Learned estimates of DFT results for real and hypothetical materials (not calculations):

When Pt3Co5Ga8YCa3 (Pm) is calculated with ML-DFT (r2SCAN), the plasma frequency is 2.28 eV.
We ran ML-DFT (r2SCAN) on WScB4 (P6/mmm) and found that its plasma frequency is 6.23 eV.
When Ag3RhFe2 (Cmcm) is calculated with ML-DFT (r2SCAN), the plasma frequency is 4.74 eV.
We ran ML-DFT (r2SCAN) on PtIr3Mg2Si4 (P-4m2) and found that its plasma frequency is 4.08 eV.
When Ir5O2 (C2/c) is calculated with ML-DFT (r2SCAN), the plasma frequency is 3.54 eV.
When SnMg4Sr2Ge3 (P-4m2) is calculated with ML-DFT (r2SCAN), the plasma frequency is 4.42 eV.
We ran ML-DFT (r2SCAN) on Ga12PdSc4 (Im-3m) and found that its plasma frequency is 3.35 eV.
When Zn2Ni3As2Au5 (P-6m2) is calculated with ML-DFT (r2SCAN), the plasma frequency is 4.81 eV.
We ran ML-DFT (r2SCAN) on PdPtMg2 (P4/mmm) and found that its plasma frequency is 6.57 eV.
We ran ML-DFT (r2SCAN) on YScMg6 (P-43m) and found that its plasma frequency is 3.80 eV.
When YLa5 (Amm2) is calculated with ML-DFT (r2SCAN), the plasma frequency is 2.63 eV.
When Nb3Rh2Pt3 (Pmmm) is calculated with ML-r2SCAN, from the Fermi surface, the mean plasma frequency is 4.66 eV.
When Sr3Pt2Au2Ge4 (Immm) is calculated with ML-DFT (r2SCAN), the plasma frequency is 3.87 eV.
When Au49Pd7Ni8 (Fm-3m) is calculated with ML-DFT (r2SCAN), the plasma frequency is 4.76 eV.
When La10Ga2HRuN4 (R3m) is calculated with ML-DFT (r2SCAN), the plasma frequency is 1.97 eV.
When NiMg2Zr (Cmcm) is calculated with ML-DFT (r2SCAN), the plasma frequency is 3.28 eV.
When GaCo2LaP (I4mm) is calculated with ML-DFT (r2SCAN), the plasma frequency is 3.56 eV.
When PtRh2CoLa (P4/mmm) is calculated with ML-DFT (r2SCAN), the plasma frequency is 3.64 eV.
We ran ML-DFT (r2SCAN) on GaPd2K8 (P-3m1) and found that its plasma frequency is 2.33 eV.
When Zn4AuSc5 (Ama2) is calculated with ML-r2SCAN, from the Fermi surface, the mean plasma frequency is 3.30 eV.
We ran ML-r2SCAN+rVV10 on SnY10Ce2Te12Se2 (P2/c) and found that its plasma frequency is 2.30 eV.
We ran ML-DFT (r2SCAN) on AlAg4Mg3 (R-3m) and found that its plasma frequency is 7.56 eV.
We ran ML-DFT (r2SCAN) on Rh6Y2BC (Fm-3m) and found that its plasma frequency is 3.43 eV.
We ran ML-r2SCAN+rVV10 on PtRh3Te8 (C2/m) and found that its plasma frequency is 4.32 eV.
We ran ML-DFT (r2SCAN) on GaIr2O6 (P-421m) and found that its plasma frequency is 1.30 eV.
When ScCu2Si3 (C2/m) is calculated with ML-DFT (r2SCAN), the plasma frequency is 3.62 eV.
We ran ML-r2SCAN, from the Fermi surface on Sn2USc10RbO10 (P4mm) and found that its mean plasma frequency is 1.85 eV.
We ran ML-DFT (r2SCAN) on Ni4Al3Ge (P4/mmm) and found that its plasma frequency is 6.10 eV.
When Ni2ScSi3 (I4/mmm) is calculated with ML-DFT (r2SCAN), the plasma frequency is 4.12 eV.
We ran ML-DFT (r2SCAN) on Fe15Ga18Sc5Zr4Ge6 (Immm) and found that its plasma frequency is 1.79 eV.
We ran ML-DFT (r2SCAN) on Ru5TaTi2 (Pbam) and found that its plasma frequency is 3.76 eV.
When Sn2MnY (Pbam) is calculated with ML-DFT (r2SCAN), the plasma frequency is 2.32 eV.